Estimates for ideal, clean interfaces

surrogate r²SCAN+rVV10 predicts that PdTe$_2$(0001)/Mo$_2$C(010) has a work of interfacial separation of 2.42 J/m^2.